Estimates, from a fitted model

Columns: ML-estimated Young's modulus [GPa]; ML-estimated melting point T_m [K]
Mn₂VGe = 213 1546
PH7Sn3SN2O4 = 26.9 600
Er₂Gd₂Lu₂Ge₆O₂₁ = 146 1922
K2Si3Sn4O15 = 145 1782
Ti0.459Ni0.081Ta0.22V0.24C = 444 2646
Ti₀.₈₇₆Fe₁.₉₁₄Re₀.₀₁₆₈Mo₀.₁₉₃₂ (space group P6₃/mmc) = 226 1681
Ti₀.₆₃Nb₀.₃₇C = 498 3217
Sc₀.₂₁Yb₁.₇₉Si₂O₇ = 189 2159
Pd₂.₃Fe₁.₇ = 176 1507
TiC₀.₈₉₂₄As₀.₀₇₇₆ = 410 2913
Ca₃.₀₄Ge₄Nd₁.₉₆ = 95 1729
MoC = 546 2913
NaCoAsS₄ = 32.1 835
Sm₀.₆₆₇Yb₀.₆₆₇Lu₀.₅₉₃₆In₀.₀₇₃₄Si₂O₇ (space group C2/m) = 183 2146
Sm₀.₀₃Lu₀.₉₇Ge₂ = 118 1438
C₅CrHfMoNbTi = 440 2681